A fitted model's guesses for real and hypothetical materials (not first-principles results).

[ML-r²SCAN] Au₄ZnBa (#123): C_abs/V of a small sphere in water (700–1350 nm) = 4.97 μm²/μm³
[ML-r²SCAN+rVV10] CsTbMo₂O₈ (#49) (remark: 4f levels left out): estimated minimum direct band gap = 4.04 eV
[ML-r²SCAN+U+rVV10] MnZrF₆ (#12): volumetric mass density = 3.54 g cm⁻³
[ML-r²SCAN+rVV10 shifted to the HSE06 gap] C₄₀H₂₄N₆O₈Bi₂ (#2): estimated absorption threshold measured from the band-gap energy = 0.074 eV